Within ML-PBEsol, the (0001) face of KYMg₂Se₄ (P-3m1) is found to have a γ_surf of 0.50 J/m².
SrZn₂GePd (I4mm) was studied in ML-r2SCAN, where its B0 equals 74 GPa.